A fitted model's guesses (not simulated directly)

formula  symmetry  case  method  remark  result
orthorhombic ZnPd2La6  Immm  neutral Zn monovacancy, Zn-rich regime  ML-PBEsol  -  ΔE_f 1.15 eV
monoclinic IrRbSr2O6  P21/m  -  ML-r2SCAN  -  E_f -1.85 eV atom⁻¹
(10-14) trigonal Cr2ScRbO8 surface  P-3m1  from the bulk band edges  ML-HSE06  -  VBM depth below vacuum 8.69 eV
monoclinic C15H14BrN2O3V  Pc  -  ML-HSE06  -  estimated electronic band gap 3.34 eV
1L-BiOBr contacted by Ti2CCl2  -  -  ML-r2SCAN+rVV10  -  rigid work of separation 0.23 J/m²
MgS1−xSex (x = 0.5625)/HgSe heterojunction, coherently strained to (001)-oriented GaAs0.625P0.375  -  -  ML-HSE06 with spin–orbit coupling  this method failed a lab check  valence-band offset (MgS0.4375Se0.5625 minus HgSe) -1.58 eV
orthorhombic Cu3GeS4  Pmn21  -  ML-r2SCAN  -  E_f -0.40 eV atom⁻¹
Y2SnTe4  R-3m  -  ML-r2SCAN+rVV10  -  electron effective mass m* 0.52 m_e
monoclinic SnMgNd2Se6  P21/c  -  ML-HSE06  -  high-frequency dielectric constant 8.5
PbHfxGe1−xO3 (x = 0.5)/PbSnxTi1−xO3 (x = 0.25) heterojunction, coherently strained to (001)-oriented SrTiO3  -  -  an ML model of a dielectric-dependent hybrid with spin–orbit coupling  this method failed a lab check  conduction-band offset (PbSn0.25Ti0.75O3 minus PbHf0.5Ge0.5O3) -0.47 eV
monoclinic AgSrTeF  C2  -  ML-G0W0 with spin-orbit coupling  -  estimated electronic band gap 2.44 eV
(110) orthorhombic Be3ZnSe3S surface  Pmn21  from the bulk band edges  ML-r2SCAN  -  VBM depth below vacuum 6.14 eV